cubic Ca<sub>3</sub>In<sub>2</sub>Si<sub>3</sub>O<sub>12</sub> (No. 230), Mg dopant on an In site (Mg<sub>In</sub>), at the chemical potential limit most favorable to the defect / ML-r2SCAN with HSE06 band edges (remark: further charges may be stable) / formation energy with Fermi level in mid gap: -0.1 eV
tetragonal LaCuOSe (lanthanum copper oxyselenide) (No. 129), Ni dopant on a Cu site (Ni<sub>Cu</sub>) / an ML model of the study of a defect (r2SCAN, against HSE06's band edges) (remark: further charges may be stable) / defect's formation energy in mid-gap, under the growth that favours it: 0.6 eV
trigonal ZnGaAlAs<sub>2</sub>S (No. 156), interstitial C (C<sub>i</sub>), at the chemical potential limit most favorable to the defect / ML-r2SCAN with HSE06 band edges (remark: further charges may be stable) / formation energy with Fermi level in mid gap: 3.9 eV
K2Mo3Se18 (P21), Se vacancy, in the growth that favours it most / ML-r2SCAN+rVV10 with HSE06 band edges (remark: further charges may be stable) / formation energy with Fermi level in mid gap: 0.6 eV
tetragonal PtS (platinum(II) sulfide) (No. 84), interstitial H (H<sub>i</sub>), at the chemical potential limit most favorable to the defect / ML-r2SCAN with HSE06 band edges (remark: further charges may be stable) / formation energy with Fermi level in mid gap: 0.7 eV
Bi12SnO20 (I23), Zn on Bi's site / an ML model of the study of a defect (r2SCAN, against HSE06's band edges) (remark: further charges may be stable) / defect's formation energy in mid-gap, under the growth that favours it: 1.2 eV
orthorhombic PNbO<sub>4</sub> (No. 52), P on the Nb site (P<sub>Nb</sub>), at the chemical potential limit most favorable to the defect / ML-r2SCAN with HSE06 band edges (remark: further charges may be stable) / formation energy with Fermi level in mid gap: 0.7 eV
orthorhombic LaMg<sub>2</sub>NbN<sub>4</sub> (No. 31), Sm dopant on a La site (Sm<sub>La</sub>), at the chemical potential limit most favorable to the defect / ML-r2SCAN with HSE06 band edges (remark: further charges may be stable) / formation energy with Fermi level in mid gap: 0.1 eV
triclinic BaY<sub>2</sub>Si<sub>2</sub>O<sub>7</sub>Br<sub>2</sub> (No. 2), Mn dopant on a Si site (Mn<sub>Si</sub>), at the chemical potential limit most favorable to the defect / ML-r2SCAN with HSE06 band edges (remark: further charges may be stable) / formation energy with Fermi level in mid gap: 1.1 eV
tetragonal Ag<sub>2</sub>CdSiTe<sub>4</sub> (No. 121), Mn dopant on a Si site (Mn<sub>Si</sub>), at the chemical potential limit most favorable to the defect / ML-r2SCAN+rVV10 with HSE06 band edges (remark: further charges may be stable) / formation energy with Fermi level in mid gap: 0.7 eV
tetragonal GaAlN<sub>2</sub> (No. 115), N on the Al site (N<sub>Al</sub>), at the chemical potential limit most favorable to the defect / ML-r2SCAN with HSE06 band edges (remark: further charges may be stable) / formation energy with Fermi level in mid gap: 8.6 eV
Sr3WN4 (Pmn21), C on N's site, in the growth that favours it most / ML-r2SCAN with HSE06 band edges (remark: further charges may be stable) / formation energy with Fermi level in mid gap: 2.0 eV
Ca2MgO3 (P-3m1), Cl on O's site / an ML model of the study of a defect (r2SCAN, against HSE06's band edges) (remark: further charges may be stable) / defect's formation energy in mid-gap, under the growth that favours it: 0.7 eV
orthorhombic CsTlF<sub>4</sub> (No. 57), Co dopant on a Tl site (Co<sub>Tl</sub>) / an ML model of the study of a defect (r2SCAN, against HSE06's band edges) (remark: further charges may be stable) / defect's formation energy in mid-gap, under the growth that favours it: 0.1 eV
cubic MgAl<sub>2</sub>O<sub>4</sub> (magnesium aluminate) (No. 227), interstitial H (H<sub>i</sub>), at the chemical potential limit most favorable to the defect / ML-r2SCAN with HSE06 band edges (remark: further charges may be stable) / formation energy with Fermi level in mid gap: 2.1 eV
orthorhombic Ba<sub>3</sub>SrO<sub>4</sub> (No. 65), F dopant on an O site (F<sub>O</sub>), at the chemical potential limit most favorable to the defect / ML-r2SCAN with HSE06 band edges (remark: further charges may be stable) / formation energy with Fermi level in mid gap: -1.3 eV
rhombohedral HgGa<sub>4</sub>As<sub>4</sub>Se (No. 160), Ge dopant on an As site (Ge<sub>As</sub>), at the chemical potential limit most favorable to the defect / ML-r2SCAN+rVV10 with HSE06 band edges (remark: further charges may be stable) / formation energy with Fermi level in mid gap: 0.6 eV
trigonal CaAg<sub>4</sub>MgS<sub>4</sub> (No. 164), missing S atom (V<sub>S</sub>), at the chemical potential limit most favorable to the defect / ML-r2SCAN with HSE06 band edges (remark: further charges may be stable) / formation energy with Fermi level in mid gap: 1.7 eV
monoclinic MgBa<sub>3</sub>O<sub>4</sub> (No. 8), Mg on the Ba site (Mg<sub>Ba</sub>), at the chemical potential limit most favorable to the defect / ML-r2SCAN with HSE06 band edges (remark: further charges may be stable) / formation energy with Fermi level in mid gap: 1.2 eV
orthorhombic RhPTe (No. 61), Ge dopant on a P site (Ge<sub>P</sub>), at the chemical potential limit most favorable to the defect / ML-r2SCAN with HSE06 band edges (remark: further charges may be stable) / formation energy with Fermi level in mid gap: 0.4 eV
monoclinic TcOsGa<sub>2</sub>AlGe (No. 5), interstitial H (H<sub>i</sub>), at the chemical potential limit most favorable to the defect / ML-r2SCAN with HSE06 band edges (remark: further charges may be stable) / formation energy with Fermi level in mid gap: 1.5 eV
orthorhombic BeCl<sub>2</sub> (beryllium chloride) (No. 72), Sc dopant on a Be site (Sc<sub>Be</sub>), at the chemical potential limit most favorable to the defect / ML-r2SCAN+rVV10 with HSE06 band edges (remark: further charges may be stable) / formation energy with Fermi level in mid gap: 1.8 eV
O-form phosphorus pentoxide, interstitial H (H<sub>i</sub>), at the chemical potential limit most favorable to the defect / ML-r2SCAN with HSE06 band edges (remark: further charges may be stable) / formation energy with Fermi level in mid gap: 1.2 eV
beta-beryllium oxide, S dopant on an O site (S<sub>O</sub>), at the chemical potential limit most favorable to the defect / ML-r2SCAN with HSE06 band edges (remark: further charges may be stable) / formation energy with Fermi level in mid gap: 3.2 eV